Surrogate-model predictions

surrogate r²SCAN+rVV10 gives the Nb5Ge3(110)/HfMo2(100) interface a work of separation per unit area of 4.45 J m-2.
surrogate r²SCAN+rVV10 predicts that Os(0001)/polar orthorhombic hafnia-type ZrO2(100) (remark: this method failed a lab check: a work of adhesion's change between two substrates) has an interface separation energy of 1.82 J m-2.
surrogate r²SCAN+rVV10 gives the Ti3Al(10-10)/Cs2O(0001) interface (remark: this method failed a lab check: work of separation) a work of separation per unit area of 0.67 J m-2.
surrogate r²SCAN+rVV10 gives the MnSb(10-11)/β-W(110) interface a work of separation per unit area of 3.71 J m-2.
surrogate r²SCAN+rVV10 gives the BaAg2(011)/ZrSi2(001) interface a work of separation per unit area of 1.37 J m-2.
surrogate r²SCAN+rVV10 predicts that the ScB12(110)/BaPd(111) interface has a work of separation per unit area of 2.37 J m-2.
surrogate r²SCAN+rVV10 gives CuPd(110)/MgWO4(010) (remark: this method failed a lab check: a work of adhesion's change between two substrates) an interface separation energy of 0.8 J m-2.
surrogate r²SCAN+rVV10 gives the ZrGe2(010)/Nb3Sn(100) interface a work of separation per unit area of 3.83 J m-2.
surrogate r²SCAN+rVV10 predicts that the TiAl(001)/Ni3Si(100) interface has a work of separation per unit area of 5.63 J m-2.
surrogate r²SCAN+rVV10 predicts that Pna21 BiInO3(100) on Pm-3m CsPbBr3(110) has a work of separation per unit area of 0.68 J m-2.
surrogate r²SCAN+rVV10 gives the Nb2GaC(10-10)/ZrMo2(110) interface a work of separation per unit area of 3.52 J m-2.
surrogate r²SCAN+rVV10 predicts that the IrO2(101)/K2HgO2(110) interface (remark: this method failed a lab check: work of separation) has a work of separation per unit area of 1.39 J m-2.
surrogate r²SCAN+rVV10 predicts that the GaAs(110)/YPtSb(110) interface has a work of separation per unit area of 1.17 J m-2.
surrogate r²SCAN+rVV10 predicts that the Ta2C(10-10)/La2BiO2(101) interface has a work of separation per unit area of 2.35 J m-2.
surrogate r²SCAN+rVV10 gives the TaB2(10-11)/HfMo2(110) interface a work of separation per unit area of 4.41 J m-2.
surrogate r²SCAN+rVV10 predicts that AgMg(110)/AlN(11−20) (remark: this method failed its lab check) has an interface separation energy of 1.28 J m-2.
surrogate r²SCAN+rVV10 predicts that the NdGa2(10-11)/ZnSnAs2(110) interface (remark: this method failed a lab check: work of separation) has a work of separation per unit area of 1.61 J m-2.
surrogate r²SCAN+rVV10 predicts that I41/amd HfSiO4(100) on F-43m GaSb(110) has a work of separation per unit area of 0.75 J m-2.
surrogate r²SCAN+rVV10 predicts that the Na2HgO2(110)/Ag2BaSnS4(001) interface has a work of separation per unit area of 0.34 J m-2.
surrogate r²SCAN+rVV10 gives I4/mcm Nb5Ge3(110) on Fm-3m Ag(111) a work of separation per unit area of 2.55 J m-2.
surrogate r²SCAN+rVV10 predicts that P63/mmc Tl(10-11) on I4/mmm Ca4As2O(101) (remark: this method failed a lab check: work of separation) has a work of separation per unit area of 0.83 J m-2.
surrogate r²SCAN+rVV10 predicts that the hexagonal GaN(11-20)/K3P(10-10) interface has a work of separation per unit area of 0.76 J m-2.
surrogate r²SCAN+rVV10 predicts that the CaAl4O7(110)/GaAs(100) interface has a work of separation per unit area of 1.16 J m-2.
surrogate r²SCAN+rVV10 gives C2/m Hf2Te(100) on P6/mmm MgB2(10-11) a work of separation per unit area of 2.04 J m-2.
surrogate r²SCAN+rVV10 gives the monoclinic MoO2(010)/PrOI(001) interface (remark: this method failed a lab check: work of separation) a work of separation per unit area of 0.23 J m-2.
surrogate r²SCAN+rVV10 predicts that Fm-3m CaSe(100) on I4/mmm K2MgH4(001) has a work of separation per unit area of 0.54 J m-2.
surrogate r²SCAN+rVV10 gives the SiC2N4(100)/YN(100) interface a work of separation per unit area of 0.99 J m-2.
surrogate r²SCAN+rVV10 predicts that the MgAu(110)/MoSi2(110) interface has a work of separation per unit area of 2.25 J m-2.
surrogate r²SCAN+rVV10 gives the TiIr3(100)/BeO(10-10) interface (remark: this method failed a lab check: work of separation) a work of separation per unit area of 1.63 J m-2.
surrogate r²SCAN+rVV10 predicts that In(101)/HfGeO4(112) (remark: this method failed a lab check: a work of adhesion's change between two substrates) has an interface separation energy of 1.22 J m-2.
surrogate r²SCAN+rVV10 gives Ni(001)/ZnAl2O4(001) (remark: this method failed a lab check: a work of adhesion's change between two substrates) an interface separation energy of 1.57 J m-2.
surrogate r²SCAN+rVV10 predicts that the GaF3(01-12)/Au2O3(110) interface has a work of separation per unit area of 1.2 J m-2.